Neural-network predictions for possibly hypothetical materials (not first-principles results)

## Ir2Ge3 (R-3c, No. 167)
ML-DFT (r2SCAN) results
plasma energy ħω_p: 3.4 eV

## amorphous Ga0.47Si0.25Al0.21Ta0.07O1.7
ML-r2SCAN+rVV10 results
remark: a learned potential made the glass
formation energy per atom: -2.6 eV per atom

## Os (0001)/Ta-terminated Ta2AlC (0001) (211 MAX structure)
ML-r2SCAN+rVV10 results
remark: this method failed a lab check
work of separation: 6.4 J m-2

## Co2Mn5 (P63/mmc), (10-10) surface
ML-DFT (r2SCAN) results
workfunction: 4.2 eV

## La4SnBiTe2 (P2/m, No. 10)
ML-r2SCAN+rVV10 results
estimated energy gap: 0.0 eV

## Mg5Au6Ga (Immm, No. 71)
ML-DFT (r2SCAN) results
formation enthalpy: -0.5 eV per atom

## interface between YSe and 3C-SiC (110)
ML-r2SCAN with HSE06 band edges results
remark: this method failed a lab check
electron barrier height: 0.9 eV

## Ba2Si4O9F2 (C2/m, No. 12), at 300 kelvin
ML-DFT (r2SCAN) results
phonon thermal conductivity of the isotopically pure crystal: 1.7 W/m·K

## CaNi2O4 (P-1, No. 2)
ML-DFT (r2SCAN) results
elastic shear modulus: 63 GPa

## Rb9GaTi3O12 (P21), (10-1) surface
ML-DFT (r2SCAN) results
surface energy γ: 0.4 J m-2

## La5AgTi2O7S5 (Pnma, No. 62)
ML-hybrid DFT (HSE06) results
estimated energy gap: 2.7 eV

## Al3RuO6 (R-3), (11-20) surface
ML-DFT (r2SCAN) results
ionisation energy: 5.0 eV

## Fe5Li2Si (I4/mmm, No. 139), (110) surface
an ML model of the study of adsorption in HSE06+D4 (starting from r2SCAN's structures) results
HSE06-D4 Ead of F: -1.9 eV

## Zr6Tc4B3Pd3 (P4/mmm, No. 123)
ML-DFT (r2SCAN) results
plasma energy ħω_p: 3.1 eV

## ZrPtAuGa (F-43m, No. 216)
ML-DFT (r2SCAN) results
plasma energy ħω_p: 5.0 eV

## Li2Mg3Ge2 (R-3m, No. 166), (0001) surface
ML-DFT (r2SCAN) results
workfunction: 2.7 eV